Machine-learning estimates, not calculations

the Sc2C (0001)/Na (111) interface was studied in estimated r2SCAN+rVV10, where its work of separation equals 1.1 J/m².
Within estimated r2SCAN+rVV10, the cubic La (100)/Sr (10-10) interface is found to have a work of separation of 1.1 J/m².
Within estimated r2SCAN+rVV10, R-3m NiCl2(0001) on I-42d CuBSe2(110) is found to have a work of separation of 0.2 J/m².
Within estimated r2SCAN+rVV10, Mg-ended MgB2 (0001) (aluminium diboride structure) covered by Pd (001) (remark: this method has passed no lab check, and failed one on pairs that react) is found to have a work of separation of 4.3 J/m².
Within estimated r2SCAN+rVV10, the Si (111)/BiOBr (001) interface is found to have a work of separation of 0.4 J/m².
Within estimated r2SCAN+rVV10, the TiO2 (101) [I41/amd]/RbDyO2 (10-14) interface is found to have a work of separation of 1.1 J/m².
Within estimated r2SCAN+rVV10, the Ti2O (10-10)/Sr3P4 (010) interface (remark: this method failed a lab check: work of separation) is found to have a work of separation of 2.6 J/m².
Within estimated r2SCAN+rVV10, I41/amd HfSiO4(101) on P42/mnm GeO2(100) is found to have a work of separation of 0.6 J/m².